compound & symmetry & theory & shear modulus G [GPa] \\
\hline
orthorhombic Co2 Ru4 Sc3 Sn3 & Cmmm, no. 65 & ML-r²SCAN & 90 \\
orthorhombic Co3 Rh1 S9 Sn1 Ti1 & Imm2, no. 44 & ML-r²SCAN+rVV10 & 47.4 \\
trigonal Ag5 Ni4 Pd4 S18 Tl5 & P3m1, no. 156 & ML-r²SCAN+rVV10 & 15.9 \\
orthorhombic Hf1 Ni3 O5 & Cmcm, no. 63 & ML-r²SCAN+U & 82 \\
cubic Cr1 Eu2 Mg1 O8 V1 & Fd-3m, no. 227 & ML-r²SCAN+U & 91 \\
SnTe9Pd10Au2 & Pmmm & ML-r²SCAN & 21.7 \\
tetragonal Mn1 Ni1 Pd2 & P4/mmm, no. 123 & ML-r²SCAN & 68 \\
rhombohedral Bi2 Ni5 O15 Sr4 & R32, no. 155 & ML-r²SCAN+U & 51 \\
monoclinic Co1 Pd7 Pt4 & Cm, no. 8 & ML-r²SCAN & 68 \\
orthorhombic Cu1 H3 Sc1 & Cmcm, no. 63 & ML-r²SCAN & 64 \\
monoclinic Co1 In2 O6 Re1 & C2/c, no. 15 & ML-r²SCAN+U & 56 \\
tetragonal Hg1 I10 Li2 Mo3 Se1 & P4₂/m, no. 84 & ML-r²SCAN+rVV10 & 6.9 \\